crystal  space group  system  method  remark  result
Li5Cu2  R-3m  interchange of one Li atom and one Cu atom, charge: 0  ML-r²SCAN  -  formation energy of a close antisite pair 0.28 eV
ScRe2 contact on c-BN(110)  -  -  ML-r²SCAN  -  energy per unit interface area 3.39 J/m^2
1L-MoSSe (S side down) on an Au(111) electrode  -  -  ML-r2SCAN+rVV10 with HSE06 band edges  this method failed a lab check  n-type barrier height 0.44 eV
La2Y6N2Sc2C15  P2/m  (111) face  ML-r²SCAN  -  DFT-r2SCAN adsorption energy of atomic fluorine -2.51 eV
monolayer SnSe on VTe2  -  -  ML-r2SCAN+rVV10  -  unrelaxed interfacial cleavage energy 0.37 J/m^2
solid solution of hafnium in copper at a temperature of 750 K  -  -  ML-r²SCAN  -  intergranular segregation free energy -0.83 eV
HfNb3S2  R-3m  -  ML-r²SCAN  -  bulk modulus K 166 GPa
ZrMo2C3  P-3m1  -  ML-r²SCAN  -  G 198 GPa
GaB2P3  P3m1  -  ML-r²SCAN  -  G 113 GPa
BaAlSi5O2N7  P-1  -  ML-HSE06  -  predicted VBM–CBM gap 5.30 eV
Sr6In5Nb  P-421m  -  ML-r²SCAN  -  free-carrier plasma frequency 2.48 eV
zirconium  P63/mmc  isolated La impurity  ML-r²SCAN  -  heat of solution with respect to the pure elemental solute 0.73 eV